Approximate values from a learned model for materials that may not exist (not first-principles results)

Compound; Symmetry; Functional; Result
Sr3GaFeSn2Pt3; P2/m; ML-r2SCAN; cohesive energy per atom 4.35 eV atom⁻¹
tetragonal Cu2CdSiTe4; I-42m; ML-r²SCAN+rVV10; ratio of bulk modulus to shear modulus 2.44